Predictions of a model fitted to DFT for possibly hypothetical materials (not first-principles results).

We ran ML-r2SCAN on intermetallic TaNb₂Ir [P4₂/mmc, no. 131] and found that its ε2^inter(2 eV) is 38.0.
We ran ML-r2SCAN+rVV10 on barium zinc bismuth selenide (Ba₂Zn₃Bi₂Se₈) [Cmcm, no. 63] (calculated at 300 K) and found that its κ_lat is 0.70 W m⁻¹ K⁻¹.
We ran ML-HSE06 on C₁₂H₁₂CdI₂N₆ [P1̄, no. 2] and found that its predicted Eg (direct) is 2.25 eV.
When CdClO₂P [P2₁/m, no. 11] is calculated with ML-r2SCAN and r2SCAN+rVV10, the refractive index n is 1.87.
When the (20-1) surface of SnSi23O48 [C2/m] is calculated with ML-r2SCAN, the predicted surface band gap is 3.13 eV.
We ran ML-r2SCAN on Sr2MgCo3Ge4 [P-4m2] and found that its CIE 1976 lightness is 74.1.
When CaMn3O7 [R-3] is calculated with ML-r2SCAN+U, the band-gap shift per unit pressure is 15 meV/GPa.
When gallium tantalum selenide (GaTaSe₂) [P6̄m2, no. 187] is calculated with ML-r2SCAN, the mean acoustic wave velocity is 2.09 km s⁻¹.
We ran ML-r2SCAN shifted to the HSE06 gap on F₂O₄RbSbSn [P2₁3, no. 198] and found that its optical absorption coefficient for vertical transitions at a wavelength of 589 nm is 0.0 per μm.
When O₇P₂SnZn [P1̄, no. 2] is calculated with ML-r2SCAN shifted to the HSE06 gap, the static electronic birefringence is 0.064.
When Lu2CuO4 [Cmce] is calculated with ML-r2SCAN, the maximum local spin magnetic moment μ_spin within a sphere is 0.53 μ_B.
We ran ML-r2SCAN+rVV10 shifted to the HSE06 gap on C₇H₃N₂KO₆ [P3₁21, no. 152] and found that its limiting efficiency of a 0.5-micrometre-thick solar cell based on the direct absorption spectrum is 1.2 %.